# Approximate values from a learned model for materials that may not exist (not simulated directly)

Formula	Functional	Remark	Formation energy [eV/atom]
Hf0.53Al0.47OxNy glass (N/(N+O) = 0.41)	ML-r2SCAN+rVV10	a learned potential made the glass	-2.65
Ge22S10Si12Te56 glass	ML-r2SCAN+rVV10	a learned potential made the glass	-0.04
Se34Si19Te47 glass	ML-r2SCAN+rVV10	a learned potential made the glass	-0.12
TiO2-Al2O3-SiO2 glass (24.4 mol% SiO2 and 22 mol% Al2O3, balance TiO2)	ML-r2SCAN+rVV10	a learned potential made the glass	-3.18
As15Ge37S41Sb7 glass	ML-r2SCAN+rVV10	a learned potential made the glass	-0.10
Sb14Se74Ti12 glass	ML-r2SCAN+rVV10	a learned potential made the glass	-0.32
In2O3-Ga2O3-GeO2 glass (31.1 mol% Ga2O3 and 11.3 mol% GeO2, balance In2O3)	ML-r2SCAN+rVV10	a learned potential made the glass	-1.85
Ge19S68Te13 glass	ML-r2SCAN+rVV10	a learned potential made the glass	-0.11
amorphous Al57Ni43 oxide	ML-r2SCAN+rVV10	a learned potential made the glass	-2.65
Nb2O5-SiO2-GeO2 glass (28.2 mol% Nb2O5 and 19.2 mol% GeO2, balance SiO2)	ML-r2SCAN+rVV10	a learned potential made the glass	-2.72
amorphous Al54Si34Ti12 oxynitride with 37% N	ML-r2SCAN+rVV10	a learned potential made the glass	-2.38
C0.64B0.19N0.12H0.05 glass (2.664 g/cm3)	ML-r2SCAN+rVV10	a learned potential made the glass	0.24
Sn0.85Bi0.15O1.925 glass	ML-r2SCAN+rVV10	a learned potential made the glass	-1.72
glassy B33Co13Fe45Zr9	ML-r²SCAN	a learned potential made the glass	-0.10
Zr0.62Hf0.38OxNy glass (N/(N+O) = 0.87)	ML-r2SCAN+rVV10	a learned potential made the glass	-2.04
As16Se52Ta32 glass	ML-r2SCAN+rVV10	a learned potential made the glass	-0.65
Si0.56La0.38P0.06OxNy glass (N/(N+O) = 0.23)	ML-r2SCAN+rVV10	a learned potential made the glass	-2.84
B47Fe50Ga3 glass	ML-r²SCAN	a learned potential made the glass	-0.01
Ta2O5/Al2O3-doped TiO2 glass (9.4 mol% Ta2O5 and 8.2 mol% Al2O3)	ML-r2SCAN+rVV10	a learned potential made the glass	-3.24
Ge10Si13Te77 glass	ML-r2SCAN+rVV10	a learned potential made the glass	0.05
La0.56Al0.24Hf0.2OxNy glass (N/(N+O) = 0.4)	ML-r2SCAN+rVV10	a learned potential made the glass	-2.74
Nb2O5-HfO2-GeO2 glass (27.5 mol% GeO2 and 25 mol% Nb2O5, balance HfO2)	ML-r2SCAN+rVV10	a learned potential made the glass	-2.91
amorphous Ge76Ti24	ML-r²SCAN	a learned potential made the glass	0.02
Al2O3-Ga2O3-MgO glass (31.9 mol% MgO and 21.8 mol% Ga2O3, balance Al2O3)	ML-r2SCAN+rVV10	a learned potential made the glass	-2.83